Rough figures, taken from calculations and perturbed at random

{"compound": "HfO2", "space_group": "Pca21", "system": "interstitially diffusing B with charge -1, polar orthorhombic", "method": "approximate r2SCAN", "energy barrier for diffusion (excluding formation) (along [1 0 0]) [eV]": 1.58}
{"compound": "rhombohedral LaAlO3", "system": "interstitial Br atoms in charge state -1", "method": "approximate r2SCAN", "long-range migration barrier (in all three dimensions) [eV]": 1.78}
{"compound": "Cu", "space_group": "Fm-3m", "system": "Pd migration by the vacancy mechanism, fcc, on Cu's site, paired with a vacancy of Cu", "method": "approximate r2SCAN", "activation energy for migration (in all three dimensions) [eV]": 1.22}
{"compound": "Ga2O3", "space_group": "C2/m", "system": "F_int, q = -1, β-phase", "method": "approximate r2SCAN", "migration barrier (along [0 1 0]) [eV]": 0.52}
{"compound": "rock-salt TiC", "system": "H(i)", "method": "approximate r2SCAN", "migration enthalpy (in all three dimensions) [eV]": 0.37}
{"compound": "InGaAs2", "system": "Cu(i) [+1], ordered zinc-blende", "method": "approximate r2SCAN", "remark": "The lowest form's or the saddle's largest moves, in the smaller cell and then in HSE06, add up to over 0.8 Å, so HSE06's value is less sure", "migration barrier (within the (0 0 1) plane) [eV]": 0.26}
{"compound": "BN", "system": "O interstitial in charge state -2, hexagonal", "method": "approximate HSE06", "rate-limiting migration barrier (within the (0 0 1) plane) [eV]": 0.03}
{"compound": "Sc2O3", "space_group": "Ia-3", "system": "interstitial S, q = +2, bixbyite", "method": "approximate r2SCAN", "energy barrier for diffusion (excluding formation) (in all three dimensions) [eV]": 1.51}
{"compound": "ZnTe", "space_group": "F-43m", "system": "-2 state of S in interstitial configuration, zinc-blende", "method": "approximate r2SCAN", "long-range migration barrier (in all three dimensions) [eV]": 0.83}
{"compound": "BeO", "space_group": "P63mc", "system": "Ta interstitial in charge state +5, wurtzite", "method": "approximate r2SCAN", "remark": "r2SCAN's barrier changed by +0.32 eV from the smaller supercell to the larger, so it may not be converged in the cell's size; In r2SCAN another form that isn't compact lies up to 0.2 eV below the one that the barrier counts from", "activation energy for migration (within the (0 0 1) plane) [eV]": 2.04}
{"compound": "YF3", "space_group": "Pnma", "system": "Ga interstitial carrying total charge +3, orthorhombic", "method": "approximate r2SCAN", "migration barrier (along [0 1 0]) [eV]": 1.88}
{"compound": "InP", "space_group": "F-43m", "system": "Hf hopping via vacancies, zinc-blende, on In's site, paired with a vacancy of In, charge -2", "method": "approximate r2SCAN", "migration barrier (in all three dimensions) [eV]": 1.2}
{"compound": "wurtzite ZnO", "system": "Ni substituting Zn and migrating via a Zn vacancy, q = -2, unpaired electrons: 2", "method": "approximate HSE06", "activation energy for migration (within the (0 0 1) plane) [eV]": 0.78}
{"compound": "Ge", "space_group": "Fd-3m", "system": "diffusing N interstitials [+1], diamond-cubic", "method": "approximate r2SCAN", "remark": "The final single points moved r2SCAN's barrier by -0.13 eV, so it depends on the k-points, or on which electronic state a run finds", "energy barrier for diffusion (excluding formation) (in all three dimensions) [eV]": 0.3}
{"compound": "LiTaO3", "system": "mobile interstitial Be carrying total charge +2, rhombohedral", "method": "approximate r2SCAN", "diffusion barrier (within the (0 0 1) plane) [eV]": 0.62}
{"compound": "Au", "system": "Zr_Au–V_Au complex, fcc", "method": "approximate r2SCAN", "energy barrier for diffusion (excluding formation) (in all three dimensions) [eV]": 1.73}
{"compound": "rhombohedral YOF", "system": "B in interstitial configuration in charge state -1", "method": "approximate r2SCAN", "remark": "At the lowest form the closed shell isn't the lowest electronic state", "migration barrier (within the (0 0 1) plane) [eV]": 0.77}
{"compound": "HfZrO4", "space_group": "Pc", "system": "+1 state of Na on interstitial sites, ordered ferroelectric", "method": "approximate r2SCAN", "migration energy (along [1 0 0]) [eV]": 1.63}
{"compound": "ZnSe", "space_group": "F-43m", "system": "Li migration by the interstitial mechanism, zinc-blende, charge +1", "method": "approximate HSE06", "hopping barrier for long-range diffusion (in all three dimensions) [eV]": 0.42}
{"compound": "θ-Al2O3", "system": "Zr in interstitial configuration [+4]", "method": "approximate r2SCAN", "remark": "r2SCAN's barrier changed by +0.51 eV from the smaller supercell to the larger, so it may not be converged in the cell's size; In r2SCAN a form with the displaced host atom further from the guest, or the host further rearranged, lies up to 0.3 eV below the lowest compact form", "rate-limiting migration barrier (along [0 1 0]) [eV]": 1.79}
{"compound": "diamond", "system": "+2 state of interstitially diffusing Be", "method": "approximate r2SCAN", "migration barrier (in all three dimensions) [eV]": 1.04}
{"compound": "AlN", "space_group": "P63mc", "system": "migration of interstitial Ni, wurtzite, charge +2, unpaired electrons: 2", "method": "approximate r2SCAN", "energy barrier for diffusion (excluding formation) (within the (0 0 1) plane) [eV]": 1.85}
{"compound": "GeO2", "system": "diffusing Ni interstitials [+2], α-quartz, unpaired electrons: 2", "method": "approximate r2SCAN", "diffusion barrier (along [0 0 1]) [eV]": 0.24}
{"compound": "bixbyite Y2O3", "system": "interstitial Mo in the +2 charge state, unpaired electrons: 2", "method": "approximate r2SCAN", "remark": "If the spin changes on the way, to 4 unpaired electrons, the barrier in r2SCAN could be as low as 2.21 eV; If the spin changes on the way, to 4 unpaired electrons, the barrier in HSE06 could be as low as 2.28 eV", "migration barrier (in all three dimensions) [eV]": 2.45}